Task: estimate the ML-r2SCAN+rVV10 result for the (111) face of Pt2NbFe in Fm-3m.
Answer: surface formation energy 2.3 J m-2

Q: What does ML-DFT-r2SCAN give for the (111) surface of Fe5Cu in Cmmm?
A: The surface formation energy is 2.4 J m-2.